Surrogate-model predictions

Compound; Theory; Remark; Work of separation [J/m²]
K(110) on SrMoO4(001) (scheelite structure); estimated r2SCAN+rVV10; this method failed a lab check: a work of adhesion's change between two substrates; 0.5
Pm-3m TiRe(110) on a P63/mmc TiSe(10-10) substrate; estimated r2SCAN+rVV10; -; 3.1
Fm-3m ThN(100) on a P63/mmc LiO(10-12) substrate; estimated r2SCAN+rVV10; this method failed a lab check: work of separation; 6.5
R-3m Y2C(10-14) on P21/c La2SiO5(100); estimated r2SCAN+rVV10; this method failed a lab check: work of separation; 1.5
P6/mmm YSi2(10-11) on Fd-3m LuIr2(100); estimated r2SCAN+rVV10; -; 3.7
I4/mmm WSi2(110) on a P3121 BeF2(10-11) substrate; estimated r2SCAN+rVV10; this method failed a lab check: work of separation; 0.7
P-3m1 La2O3(0001) on P-3m1 CaMg2Bi2(0001); estimated r2SCAN+rVV10; -; 1.2
Fm-3m LaS(100) on a Pnnm PtGe2(110) substrate; estimated r2SCAN+rVV10; -; 1.6
Fm-3m Co2FeAl(111) on a Fm-3m LaS(100) substrate; estimated r2SCAN+rVV10; -; 2
Fd-3m PrPt2(110) on a R-3c Ga2O3(01-12) substrate; estimated r2SCAN+rVV10; this method failed a lab check: work of separation; 2.1
I4/mcm Ta2Ni(110) on R-3 NiTiO3(0001); estimated r2SCAN+rVV10; this method failed a lab check: work of separation; 3.6
I4/mmm WSi2(001) on a P212121 KAs(001) substrate; estimated r2SCAN+rVV10; this method failed a lab check: work of separation; 0.6
Pbcn V2C(010) on a C2/c YNbO4(22-1) substrate; estimated r2SCAN+rVV10; this method failed a lab check: work of separation; 2.5
Pm-3m YbPd(111) on P-3m1 HfTe2(0001); estimated r2SCAN+rVV10; -; 1.4
P2/c ScTaO4(110) on an I-42d CuGaS2(110) substrate; estimated r2SCAN+rVV10; -; 1
P63/mmc Re(0001) on a Pnma SrNbO3(010) substrate; estimated r2SCAN+rVV10; -; 2.6